Machine-learning estimates for known or invented materials (not calculations)

| Compound | Symmetry | Functional | Result |
|---|---|---|---|
| hexagonal NPSc2 | P6_3/mmc | ML-DFT-r2SCAN | Young's modulus 217 GPa |
| VNiAgAu | P4mm | ML-DFT-r2SCAN | resistivity–mean free path product along the worst axis 18.4 ×10⁻¹⁶ Ω m² |
| C18H26K2N2O4S4 | P-1 | ML-r2SCAN+rVV10 | κph,min 0.98 W/m-K |
| C16H24Br2N4O2S2 | P-1 | ML-r2SCAN+SOC | k-linear spin-splitting coefficient of the valence band 0.0000 eV Å |